Output of a DFT surrogate for materials that may not exist:

ML-r2SCAN run on hexagonal GeAlGa4 (P6/mmm) finished: imaginary part of the interband dielectric function at 5 eV = 1.93
ML-r2SCAN run on Mn3As (Pm-3n) finished: elastic constant C12 = 30 GPa
ML-r2SCAN run on hexagonal CrFe30Si4Sb3 (P-6m2) finished: speed of longitudinal sound waves = 5.28 km s⁻¹
ML-r2SCAN run on orthorhombic YCuRh6Au12 (P2_12_12_1) finished: ΔEf with SOC = -0.15 eV per atom